Machine-learning estimates, not calculations

With ML-estimated r²SCAN, we obtain for Pt_{i} diffusion in rutile titania (q = 0) a migration barrier of 1 eV. With ML-estimated r²SCAN, we obtain for Ge migration by the vacancy mechanism in BeO in P63mc (wurtzite, on Be's site, paired with a vacancy of Be, charge 0) a migration barrier of 2.28 eV. With ML-HSE, we obtain for an O–Li defect pair (O_{i}–Li_{Hf}) in HZO in Pc (chemically ordered alloy) an association energy ((Li_{Hf}–O_{i})³⁻ formed from Li_{Hf}³⁻ + O_{i}⁰, isolated defects minus complex) of 0.81 eV. With ML-HSE, we obtain for a Sb–Cd defect pair (SbAl–CdAl) in wurtzite aluminum nitride (remark: shallow levels aren't counted) a (2+/+) thermodynamic transition level above the valence band edge of 0.01 eV. Calculations on Ti_{i} diffusion in wurtzite zinc(II) oxide (q = +4) with surrogate r²SCAN yield a migration barrier of 1.55 eV. Calculations on W on Al's site next to interstitial N in alpha-Al2O3 in R-3c with estimated HSE (remark: shallow levels aren't counted) yield a (0/-) thermodynamic transition level above the valence band edge of 5.88 eV. With ML-estimated r²SCAN, we obtain for interstitial vanadium diffusion in rutile stannic oxide (q = +2) a migration barrier of 1.03 eV. With ML-HSE, we obtain for a vacancy–Cl defect pair (VIn–ClAs) in CuAu-I ordered InGaAs2 (chemically ordered alloy) an association energy (neutral pair from neutral constituents, isolated defects minus complex) of 2.72 eV. Calculations on a K–Al defect pair (KB–AlB) in h-boron nitride in P63/mmc with ML-estimated HSE yield an association energy ((Al_{B}–K_{B})²⁺ formed from Al_{B}⁰ + K_{B}²⁺, isolated defects minus complex) of 1.14 eV. With estimated HSE, we obtain for an Y–Be defect pair (YLa–BeAl) in rhombohedral perovskite LAO an association energy ((Be_{Al}–Y_{La})⁻ formed from Be_{Al}⁻ + Y_{La}⁰, isolated defects minus complex) of 0.02 eV. With surrogate HSE, we obtain for an Y–C defect pair (YSi–CO) in α-quartz silicon dioxide (remark: shallow levels aren't counted) a (3+/+) thermodynamic transition level above the valence band edge of 1.64 eV. Calculations on Mn migration by the vacancy mechanism in Si in Fd-3m (diamond-cubic, on Si's site, paired with a vacancy of Si, charge 0) with surrogate r²SCAN yield a migration barrier of 1.3 eV. With estimated HSE, we obtain for Mo migration by the interstitial mechanism in SrTiO3 in I4/mcm (tetragonal, charge +4) a migration barrier of 2.41 eV. With estimated HSE, we obtain for a Se–Mn defect pair (SeN–MnGa) in wurtzite gallium(III) nitride (remark: shallow levels aren't counted) a (+/0) thermodynamic transition level above the valence band edge of 1.29 eV. With estimated r²SCAN, we obtain for Fe_{i} diffusion in polar orthorhombic hafnia (q = +3) a migration barrier of 2.63 eV. With ML-estimated HSE, we obtain for a Mn–H defect pair (Mn_{i}–H_{i}) in molybdenite (molybdenum disulphide) in P63/mmc an association energy ((H_{i}–Mn_{i})⁺ formed from H_{i}⁰ + Mn_{i}⁺, isolated defects minus complex) of 1.48 eV.